Calculated results with some random noise added

Calculations on Mg on C's site next to interstitial H in cubic diamond (C) with approximate HSE06 yield a E(+1/0) − E_VBM of 1.39 eV.